ML-HSE gives Ca3S2Se in No. 71 an electronic permittivity of 4.65.
ML-r²SCAN gives CrO6Sr2Ta in No. 225 an electronic permittivity of 4.83.
ML-HSE gives BaCdO8P2 in No. 148 an electronic permittivity of 3.01.
ML-HSE gives MnS4Sn in No. 10 an electronic permittivity of 9.7.
ML-r²SCAN and r²SCAN+rVV10 gives AuBaGeLiSe4 in No. 5 an electronic permittivity of 6.39.
ML-r²SCAN predicts that Al12BaO19 in No. 186 has an electronic permittivity of 3.14.
ML-r²SCAN gives Bi3Cu2In4LaO14 in No. 19 an electronic permittivity by r2SCAN of 5.38.
ML-r²SCAN predicts that N6Sr5Ti2 in No. 15 has an electronic permittivity by r2SCAN of 5.59.
ML-HSE predicts that SrNiNbO6 in C2 has an electronic permittivity of 4.66.
ML-HSE predicts that BaCoO6V in No. 149 has an electronic permittivity of 5.62.
ML-HSE predicts that LiH12C10O3 in No. 2 has an electronic permittivity of 2.63.
ML-HSE06, on the structure from r²SCAN gives Cu2GdO2S2Y in No. 99 an electronic permittivity of 6.06.
ML-HSE gives AlNaO4Si in No. 7 an electronic permittivity of 2.26.
ML-r²SCAN gives Be4N4Th in No. 125 an electronic permittivity by r2SCAN of 6.00.
ML-HSE predicts that SrCo2F6 in P-31m has an electronic permittivity of 2.14.
ML-r²SCAN and r²SCAN+rVV10 predicts that GdRbSe2 in No. 166 has an electronic permittivity of 5.05.